Surrogate-model predictions for real and hypothetical materials (not simulated directly):

Na(110) on YAlO3(001) (orthorhombic perovskite structure); ML-r²SCAN+rVV10 with HSE06 band edges; electron barrier height: 2.56 eV
tetragonal Nb₃Sb₂Te₅(110) surface (P4₂/mnm, no. 136); ML-RPBE; RPBE adsorption energy of C: 3.01 eV
orthorhombic Li₄B₃C₅ (Pmm2, no. 25); ML-r2SCAN; estimated bandgap energy: 0.00 eV
HfZrHg2B2 (C2/m), (20-1) surface; ML-r2SCAN; electron work function: 4.34 eV
orthorhombic Ca₄FeNbO₈ (Cmmm, no. 65); ML-r²SCAN+U and HSE06; optical permittivity ε_opt: 3.99
ReMnGe2 (Pmn21), neutral Ge vacancy, Ge-rich; ML-r2SCAN; ΔEf: 1.66 eV
tetragonal CaRhGa₂In₄ (P4/mmm, no. 123); ML-r2SCAN; room-temperature resistivity: 16.8 μΩ cm
a-Si₀.₆₁Y₀.₂₉Al₀.₁O₀.₆₃₇N₀.₇₇₉; ML-r²SCAN with HSE06's shift (remark: a learned potential made the glass; this method failed a lab check); estimated Eg (Tauc): 4.47 eV
Cs2Ti4O9 (C2/m); ML-r2SCAN; electron effective mass: 4.3 mₑ
a-Ge₈Sb₁₀Te₃₃S₄₉; ML-r²SCAN+rVV10 (remark: a learned potential made the glass); Young's modulus: 17.8 GPa
PbCu2O4 (P4/mnc), (103) surface, from the bulk band edges; ML-HSE06; ionization potential: 6.68 eV
triclinic ordered InSe₀.₅S₂.₅(11̄0) surface (P1, no. 1), from the bulk band edges; ML-r²SCAN+rVV10; ionization potential: 6.08 eV
hexagonal Ta₂AlC(0001) on orthorhombic SrSi₆N₈(010); ML-r²SCAN+rVV10 (remark: this method failed a lab check); interfacial work of separation: 3.36 J/m2
V12Pt57Ir3Pd (P31m), (11-20) surface; ML-r2SCAN; H₂O adsorption energy (r2SCAN): -0.95 eV
tetragonal Sc₁₆Ge₁₁Te(001) surface (P4̄, no. 81); ML-r2SCAN; electron work function: 3.61 eV
a-Ga₂₀Ge₇Se₇₃; an ML model of a learned potential; density ρ: 4.33 g/cm³
tetragonal CaPr₂S₂F₄ (I4/mmm, no. 139); ML-r2SCAN (remark: 4f levels left out); estimated bandgap energy: 1.98 eV
Ca(001) in contact with Na₂O(111); ML-r²SCAN+rVV10 with HSE06 band edges; electron barrier height: 0.92 eV
C3H12N12O2 (P-1); ML-r²SCAN+rVV10; estimated bandgap energy: 3.57 eV
monoclinic C₈H₁₂ClN₃O₃S (P2₁, no. 4); ML-HSE06; estimated bandgap energy: 4.28 eV
cubic UCr₂Al₂₀ (Fd3̄m, no. 227); ML-r2SCAN; Drude plasma energy ħΩ_p: 2.56 eV
tetragonal Ta₆TiNb₅GeB₁₂C (P4/nmm, no. 129); ML-r2SCAN; formation energy from the elements: -0.84 eV per atom
Cc Cu2GeSe3(010) on Fd-3m La2Hf2O7(110); ML-r²SCAN+rVV10 with HSE06 band edges; VBO (Cu₂GeSe₃ − La₂Hf₂O₇): 2.65 eV
tetragonal Sr₂ZnS₂F₂ (P4̄m2, no. 115); ML-r2SCAN (remark: without LO-TO splitting); highest Γ-point phonon frequency: 352 cm⁻¹
LuNi4Au (F-43m); ML-r2SCAN; B0: 172 GPa
cubic BaO (Fm3̄m, no. 225), oxygen vacancy migration, ion charge: -2, path: the easiest; ML-HSE06 on a learned potential's paths; activation barrier for hopping: 0.78 eV
HgMoBr6 (P21/m); ML-r²SCAN+U; formation energy from the elements: -0.58 eV per atom
amorphous W72Ca21Co7 oxide; ML-r²SCAN with HSE06's shift (remark: a learned potential made the glass; this method failed a lab check); estimated Eg (Tauc): 4.26 eV
tetragonal Zn₂GeSiN₄ (I4̄, no. 82), Li_Zn; ML-HSE06 (remark: further charges may be stable); (0/-) level relative to the valence band maximum: 0.52 eV
TiAl₃ on top of α-Ga₂O₃(112̄0); ML-r²SCAN with HSE06 band edges (remark: this method failed a lab check); electron barrier height: 0.03 eV
glaserite-type K₃ScV₂O₈; ML-r2SCAN; effective mass of a hole (m*h): 3.3 mₑ
amorphous Si45N16B29H10 at 2.375 g/cm³; ML-r²SCAN+rVV10 (remark: a learned potential made the glass); Young's modulus: 143 GPa